compound & symmetry & method & K$_{0}$ [GPa] \\
\hline
Ta$_{3}$TiTe$_{8}$Rh$_{3}$ & P222$_{1}$, orthorhombic & ML-r2SCAN+rVV10 & 61 \\
Ag$_{3}$Ga$_{2}$P$_{3}$ & Pm, monoclinic & ML-r2SCAN+rVV10 & 81 \\
TiSnSb$_{4}$H$_{4}$O$_{16}$ & C2/m, monoclinic & ML-r2SCAN+rVV10 & 101 \\
Sc$_{4}$CSe$_{3}$ & I4/mmm, tetragonal & ML-r²SCAN & 97 \\
Rb2BaGeBr6 & Cm & ML-r²SCAN & 13.9 \\
CaCu$_{3}$Al$_{2}$ & Cmmm, orthorhombic & ML-r²SCAN & 93 \\
Fe2NiOs & Fm-3m & ML-r²SCAN & 227 \\
BaCa$_{2}$Ga$_{2}$Gd & P-3m1, trigonal & ML-r²SCAN & 30.4 \\